compound & space group & case & functional & remark & result \\
\hline
Bi4Ta2O11 & P-1 & Mg on Ta's site, in the growth that favours it most & ML-r2SCAN with HSE06 band edges & further charges may be stable & formation energy with Fermi level in mid gap 0.22 eV \\
NaBiTe2 & Fd-3m & Te on Na's site, in the growth that favours it most & ML-r2SCAN with HSE06 band edges & further charges may be stable & formation energy with Fermi level in mid gap 1.09 eV \\
PbTi$_{3}$O$_{7}$ & P2$_{1}$/m, no. 11 & N substitutional on O (N$_{O}$), at the allowed chemical potentials that minimize its formation energy & ML-r2SCAN with HSE06 band edges & further charges may be stable & formation energy with Fermi level in mid gap 2.03 eV \\
Al$_{4}$SiCN$_{4}$ & R3m, no. 160 & Be substitutional on Al (Be$_{Al}$) & an ML model of the study of a defect (r2SCAN, against HSE06's band edges) & further charges may be stable & defect's formation energy in mid-gap, under the growth that favours it 1.17 eV \\